Compound; Space group; Case; Functional; Ionization potential [eV]
TlTaO4; P2/c; (10-1) surface; ML-DFT-r2SCAN; 7.2
ordered Mg0.125Cd0.875Te2; P-4; (112) surface; ML-DFT-r2SCAN; 5.2
copper indium gallium telluride Cu2In4Ga4Te19; P-4; (100) surface; ML-DFT-r2SCAN; 5.2
Y6Ca3O2N2Se6F2; P-1; (-212) surface; ML-r2SCAN+rVV10; 4.8
potassium lithium indium iodide KLiInI3; P21/m; (110) surface; ML-r2SCAN+rVV10; 5.4
Na2LiY3Se6; C2/m; (31-2) surface; ML-r2SCAN+rVV10; 5.3
Zn3CuNi4(SO4)8; P-1; (1-10) surface; ML-r2SCAN+U; 7.7
ordered Sc0.4Ga0.6N; Pm; (11-1) surface; ML-DFT-r2SCAN; 4.7